Values estimated by a neural network for possibly hypothetical materials (not calculations)

Ca3 Mg4 Sc1 in P4/mmm, No. 123 | ML-DFT (r2SCAN) | formation energy: -0.05 eV per atom
MgRuSb in P4/nmm | ML-HSE06+D3 | predicted band gap: 0.00 eV
(101) Co2 Nb1 Ru1 surface in P4/mmm, No. 123 | ML-DFT (r2SCAN) | surface energy: 2.68 J/m²
Au2 Ba1 P1 in R$\bar{3}$m, No. 166 | ML-DFT (PBEsol) | shear modulus: 22.0 GPa
Ni(111) on La-ended La2SiO5(010) (X1 oxyorthosilicate structure) | ML-r2SCAN+rVV10 with HSE06 band edges | electron barrier: 2.52 eV
half-Heusler YNiSb(110)/tetragonal SnO$_2$(110) heterostructure, lattice match 3 | ML-r2SCAN+rVV10 with HSE06 band edges | valence offset (film less substrate): 3.35 eV
Y(10$\bar{1}$0)/monolayer WSSe (Se side down) | ML-r2SCAN+rVV10 | unrelaxed work of separation: 1.39 J/m²
SrZnF6 in C2/m | ML-r2SCAN+U | hole mass: 3.15 m_e
(001) Co4 Hf1 Sc5 surface in P4/mmm, No. 123 | ML-RPBE | adsorption energy of CH3 by RPBE: 0.09 eV
Al1 F1 O6 P2 in C2/c, No. 15 | ML-DFT (r2SCAN) | hole mass: 4.5 m_e
RhSi in Pnma, (101) surface | ML-RPBE | adsorption energy of CO by RPBE: -1.15 eV
B1 Cs1 F4 in Pnma, No. 62 | ML-DFT (r2SCAN) (remark: without LO-TO splitting) | highest zone-center phonon: 1162 cm⁻¹
Cl5 Na1 in P6$_3$/mmc, No. 194 | ML-hybrid DFT (HSE06) | predicted band gap: 3.01 eV
(10$\bar{1}$2) As3 O8 Rb1 surface in P$\bar{3}$, No. 147 | ML-DFT (r2SCAN) | surface energy: 0.53 J/m²
CoNi4Be2Bi in P4/nmm, (001) surface | ML-DFT (r2SCAN) | work function: 4.12 eV
Al3 As1 S3 in Pmm2, No. 25 | ML-r2SCAN+rVV10 | predicted band gap: 1.88 eV
(0001) N6 Pd2 V5 Y2 surface in P3m1, No. 156 | an ML model of the study of adsorption in HSE06 (starting from r2SCAN's structures) | adsorption energy of CO by HSE06: -1.08 eV
Mg1 Sn1 Sr1 in Pnma, No. 62 | ML-TASK | predicted band gap: 0.33 eV
Bi2 In32 O31 Te15 in Pmm2, No. 25 | ML-HSEsol | predicted band gap: 0.70 eV
monolayer WSe2 on NbSe2 | ML-r2SCAN+rVV10 with HSE06 band edges (remark: this method failed a lab check) | electron barrier: 1.85 eV
non-crystalline silicon scandium yttrium oxynitride (Si$_{0.93}$Sc$_{0.04}$Y$_{0.03}$O$_{1.478}$N$_{0.324}$) | an ML model of a learned potential | density: 2.52 g/cm³
CdF$_2$(111) with a Na(110) overlayer | ML-r2SCAN+rVV10 (remark: this method failed a lab check) | work of separation: 1.06 J/m²
a-Co$_{0.79}$B$_{0.16}$P$_{0.05}$ | ML-DFT (r2SCAN) (remark: a learned potential made the glass) | formation energy: 0.01 eV/atom
non-crystalline Zr$_{0.69}$Si$_{0.28}$P$_{0.03}$O$_x$ | ML-r2SCAN+rVV10 (remark: a learned potential made the glass) | density: 4.47 g/cm³
non-crystalline Ta$_{0.35}$Ge$_{0.35}$Y$_{0.3}$O$_x$ | ML-r2SCAN with HSE06's shift (remark: a learned potential made the glass; this method failed a lab check) | predicted Tauc gap: 5.05 eV
Cu1 Pt1 Rh1 Zn1 in P4mm, No. 99 | ML-DFT (r2SCAN) | predicted band gap: 0.00 eV
non-crystalline Ti$_{0.48}$Zr$_{0.3}$Hf$_{0.14}$Mg$_{0.08}$O$_x$ | ML-DFT (r2SCAN) (remark: a learned potential made the glass) | static dielectric constant: 24.7
non-crystalline Se$_{0.57}$Sb$_{0.43}$ | an ML model of a learned potential | density: 5.23 g/cm³
amorphous Ta66Hf27Si7 oxide | ML-DFT (r2SCAN) (remark: a learned potential made the glass) | static dielectric constant: 16.5
Sr3Ag2Cu in Pnma | ML-DFT (r2SCAN) | shear modulus: 13.5 GPa
double perovskite Ca$_2$InTaO$_6$, O vacancy | ML-DD-RSH-CAM (remark: further charges may be stable) | transition level above valence band (0/-1): 6.08 eV
(111) Ru1 Si2 surface in Fm$\bar{3}$m, No. 225 | ML-DFT (r2SCAN) | adsorption energy of O by r2SCAN: -0.55 eV